Estimates, from a fitted model

For each compound: ML-estimated high-frequency dielectric constant; ML-estimated highest Raman-active frequency [wavenumbers]; ML-estimated energy gap [eV]; ML-estimated heat of formation [eV per atom]; ML-estimated bulk modulus [GPa]
TaI5 | 6.6 210 1.34 -0.47 11.2
LiMgF3 | 1.89 540 11.84 -3.63 85
CdSb2 | 16.7 180 0.58 -0.03 34.4
Ti(WO4)2 | 3.61 1000 3.44 -2.46 79
Sb2SiZn (I-42d) | 13.0 350 1.17 -0.06 59
Na4CdAs2 | 6.3 270 1.17 -0.48 24.6
NaGaS2 | 4.25 390 3.55 -1.18 36.0
Sn2Sb2Te4Se | 37.3 170 0.51 -0.27 36.6
MgTa2Pb3O9 | 5.6 830 3.68 -2.37 111
Li3VS4 | 4.42 520 2.18 -1.20 23.3
Tl3AlCl6 | 3.47 400 4.02 -1.40 15.1
Ba8Zn6NiPtF34 | 2.26 570 4.52 -3.26 60
Lu2PH9 | 5.9 2000 2.79 -0.39 57
RbAl(GeN)4 | 5.7 790 2.60 -0.40 76
TiH2C2O6 (C2/c) | 3.20 2800 3.65 -1.70 30.5
BaFeO2 | 4.75 590 1.71 -2.25 89